Machine-learning estimates, not calculations

At the estimated HSE06 level, F on the O sublattice with the La_Hf substitutional defect as its nearest neighbour in monoclinic HfO2 (remark: shallow levels aren't counted) shows a transition level for +2/+1 relative to the VBM of 0.2 eV. At the surrogate HSE06 level, a nearest-neighbor pair of Mo at a Si site and Ge substituting for Si in diamond cubic Si shows a fixed-charge binding energy (q = +2) of 0.13 eV.